Crystal  Symmetry  System  Functional  Remark  Result
junction between β-Al1.25In0.25Ga0.5O3 and β-(AlxGa1−x)2O3 (x = 0.25), coherently strained to (010)-oriented β-Al0.25Ga1.75O3  -  -  an ML model of a dielectric-dependent hybrid with spin–orbit coupling  this method failed a lab check  valence-band edge of β-Al1.25In0.25Ga0.5O3 above that of β-Al0.5Ga1.5O3 -0.21 eV
SrLa2CoO5  I4/mcm, no. 140  temperature: 300  ML-r²SCAN  -  isotope-pure κ_ph at room temperature, averaged over directions (BTE, r2SCAN) 1.91 W/(m·K)
Ca3SiO5  Pc  -  ML-r²SCAN  -  static relative permittivity 11.1
CNSOF5  P-1, no. 2  P atom occupying a C lattice site  ML-HSE  further charges may be stable  (0/+1) defect level above the top of the valence band 3.38 eV
A15 W  -  isolated Si impurity  ML-r²SCAN  -  dissolution energy from the elemental solute 0.19 eV
NbPO2N2  I41md, no. 109  (100) surface  ML-r²SCAN  -  surface energy γ 0.91 J/m²
β-Al0.5Ga1.5O3/β-Al0.75In0.25GaO3 on β-In0.25Ga1.75O3(010)  -  -  an ML model of a dielectric-dependent hybrid with spin–orbit coupling  this method failed a lab check  conduction-band edge of β-Al0.75In0.25GaO3 above that of β-Al0.5Ga1.5O3 0.08 eV
Ba7F4Ge13  P4/m, no. 83  -  ML-r²SCAN  -  heat of formation -1.38 eV atom⁻¹
Be2CdTeS2  Cmc21, no. 36  Be vacancy diffusion, ion charge: 2, path: the easiest  ML-HSE06 on a learned potential's paths  -  migration barrier E_m 1.18 eV
amorphous Ga21Te79  -  -  an ML model of a learned potential  -  mass density 5.46 g/cc
P42/mmc PtS(110) on Fd-3m Ge(111)  -  -  ML-r²SCAN+rVV10  this method failed a lab check  work of separation 1.79 J/m²
R-3m CdCl2(0001) on Fm-3m PbS(100)  -  -  ML-r²SCAN+rVV10  this method failed a lab check  work of separation 0.23 J/m²